| Crystal | Method | Remark | Result |
|---|---|---|---|
| bilayer LuOCl | ML-r2SCAN+rVV10 | this method failed a lab check | work of adhesion (W_ad) 0.29 J/m^2 |
| melt-quenched amorphous AlGaTiOx (Al:Ga:Ti = 44:42:14) | ML-r²SCAN | a learned potential made the glass | energy of formation -2.8 eV per atom |